amorphous Mg0.6Sn0.4O1.4 on GaN | ML-r2SCAN with hybrid band edges (remark: a learned potential made the glass; this method failed a lab check) | ΔEc (Mg0.6Sn0.4O1.4 relative to GaN) -0.37 eV
a-Al0.5Ga0.5O1.29N0.14/4H-SiC interface | ML-r2SCAN with hybrid band edges (remark: a learned potential made the glass; this method failed a lab check) | ΔEc (Al0.5Ga0.5O1.29N0.14 relative to 4H-SiC) -0.32 eV
a-SmTaO4/single-layer WS2 interface | ML-r2SCAN with hybrid band edges (remark: a learned potential made the glass; this method failed a lab check; 4f levels left out) | ΔEc (SmTaO4 relative to WS2) 1.92 eV
a-Si0.7Ge0.3O2/single-layer WSe2 interface | ML-r2SCAN with hybrid band edges (remark: a learned potential made the glass; this method failed a lab check) | ΔEc (Si0.7Ge0.3O2 relative to WSe2) 1.46 eV
a-Hf0.9Tb0.1O1.95/4H-SiC interface | ML-r2SCAN with hybrid band edges (remark: a learned potential made the glass; this method failed a lab check; 4f levels left out) | ΔEc (Hf0.9Tb0.1O1.95 relative to 4H-SiC) 0.81 eV
a-Si0.8Sn0.2O2/4H-SiC interface | ML-r2SCAN with hybrid band edges (remark: a learned potential made the glass; this method failed a lab check) | ΔEc (Si0.8Sn0.2O2 relative to 4H-SiC) 0.94 eV
a-Nb0.8Ge0.2O1.16N0.29/GaN interface | ML-r2SCAN with hybrid band edges (remark: a learned potential made the glass; this method failed a lab check) | ΔEc (Nb0.8Ge0.2O1.16N0.29 relative to GaN) 0.34 eV
amorphous Pr1O1.29N0.14 on monolayer WSe2 | ML-r2SCAN with hybrid band edges (remark: a learned potential made the glass; this method failed a lab check; 4f levels left out) | ΔEc (Pr1O1.29N0.14 relative to WSe2) 2.50 eV
a-P0.9B0.1O2.4/single-layer WSe2 interface | ML-r2SCAN with hybrid band edges (remark: a learned potential made the glass; this method failed a lab check) | ΔEc (P0.9B0.1O2.4 relative to WSe2) 1.91 eV
a-Zr0.9Ga0.1O1.67N0.19/single-layer MoTe2 interface | ML-r2SCAN with hybrid band edges (remark: a learned potential made the glass; this method failed a lab check) | ΔEc (Zr0.9Ga0.1O1.67N0.19 relative to MoTe2) 1.23 eV
a-Al0.9Ba0.1O1.45/4H-SiC interface | ML-r2SCAN with hybrid band edges (remark: a learned potential made the glass; this method failed a lab check) | ΔEc (Al0.9Ba0.1O1.45 relative to 4H-SiC) 0.97 eV
a-Hf0.7Zn0.3O1.7/Ge7Sn interface | ML-r2SCAN with hybrid band edges (remark: a learned potential made the glass; this method failed a lab check) | ΔEc (Hf0.7Zn0.3O1.7 relative to Ge7Sn) 2.80 eV